Surrogate-model predictions

* InP (F-43m), interstitial Mn atoms in the +3 charge state, zinc-blende: surrogate HSE06 energy barrier for diffusion (excluding formation) 1.27 eV
* zinc-blende ZnTe, interstitial Pt atom [+2]: ML-estimated HSE06 long-range migration barrier 0.8 eV
* Sc2O3, Co(i) carrying total charge +2, bixbyite: ML-r2SCAN migration enthalpy 1.43 eV
* YOF (R-3m), vacancy-mediated boron diffusion, rhombohedral, on Y's site, paired with a vacancy of Y, charge -3: ML-r2SCAN kinetic barrier to long-range diffusion 2.35 eV
* Si2N2O, 0 state of Be(i), orthorhombic: surrogate HSE06 activation energy for migration 1.34 eV
* 3C-SiC, Ti substituting C and migrating via a C vacancy with charge 0: estimated r2SCAN long-range migration barrier 5.73 eV
* MoS2, diffusing Ca interstitials in the +2 charge state, bulk 2H: surrogate r2SCAN diffusion barrier 1.41 eV
* Al2O3 (R-3c), Mn on interstitial sites carrying total charge 0, corundum: surrogate r2SCAN energy barrier for diffusion (excluding formation) 2.25 eV
* quartz-type GeO2, interstitially diffusing Te in the +2 charge state: ML-predicted HSE06 migration barrier 0.84 eV
* La2O3 (P-3m1), migration of interstitial Cd, hexagonal, charge +2: estimated HSE06 kinetic barrier to long-range diffusion 0.66 eV
* ZnSe (F-43m), Cr migration by the interstitial mechanism, zinc-blende, charge +3: estimated r2SCAN activation energy for migration 1.17 eV
* SnO (P4/nmm), migration of interstitial Cr, tetragonal, charge +2: ML-HSE06 migration energy 0.68 eV
* ZrSiO4 (I41/amd), C_i in the +2 charge state, zircon-type: estimated r2SCAN migration barrier 1.74 eV
* AlAs, P_As–V_As complex, q = -1, zinc-blende: ML-predicted HSE06 migration energy 2.5 eV
* ZrO2, As on O moving with a neighbouring V_O carrying total charge +1, monoclinic: estimated r2SCAN migration barrier 2.6 eV
* polar orthorhombic HfO2, Te_O–V_O pair [+2]: estimated r2SCAN migration energy 2.4 eV
* GaP (F-43m), mobile interstitial Zr in the +4 charge state, zinc-blende: ML-estimated r2SCAN energy barrier for diffusion (excluding formation) 2.28 eV
* AlN (P63mc), migration of interstitial arsenic, wurtzite, charge +1: surrogate r2SCAN migration barrier 1.21 eV
* Ga2O3, P(Ga) diffusing via V(Ga) in the -1 charge state, β-phase: estimated HSE06 activation energy for migration 3.73 eV
* rock-salt MgO, I interstitial, q = +1: ML-predicted HSE06 hopping barrier for long-range diffusion 1.15 eV
* Y2O3, Hf on interstitial sites in the +4 charge state, bixbyite: ML-HSE06 diffusion barrier 2.06 eV
* SiGe (F-43m), Cr migration by the interstitial mechanism, ordered zinc-blende, charge +3: estimated r2SCAN long-range migration barrier 1.3 eV
* Si, 0 state of Sb_Si–V_Si pair, diamond-cubic: ML-predicted r2SCAN migration barrier 1.29 eV
* CaF2, interstitial Pd atom in the +2 charge state, fluorite-type: ML-r2SCAN long-range migration barrier 2.14 eV
* In2O3 (Ia-3), interstitial Sb atoms [+1], bixbyite: ML-predicted r2SCAN diffusion barrier 1.22 eV
* C (Fd-3m), vacancy-mediated Lu diffusion, diamond-cubic, on C's site, paired with a vacancy of C, charge -1: surrogate HSE06 long-range migration barrier 9.91 eV
* tetragonal SrTiO3, +3 state of the Y interstitial: surrogate r2SCAN energy barrier for diffusion (excluding formation) 1.71 eV
* CdTe (F-43m), Pt_int(0), zinc-blende: ML-predicted r2SCAN energy barrier for diffusion (excluding formation) 0.61 eV
* cubic BN, +1 state of interstitial Co atoms: estimated r2SCAN activation energy for migration 1.29 eV
* rutile TiO2, W atom at an interstitial site carrying total charge +2: estimated r2SCAN migration energy 1.93 eV
* HfSiO4 (I41/amd), Lu(i)(+3), zircon-type: ML-predicted HSE06 energy barrier for diffusion (excluding formation) 1.35 eV
* Ge (Fd-3m), Ca_Ge–V_Ge complex with charge +2, diamond-cubic: surrogate HSE06 energy barrier for diffusion (excluding formation) 1.73 eV